Estimated by a model fitted to DFT

When the Rh (001)–Sn-terminated Ti2SnC (0001) interface is calculated with surrogate r2SCAN+rVV10 (remark: this method has passed no lab check, and failed one on pairs that react), the work of interfacial separation per unit area is 4.31 J m⁻².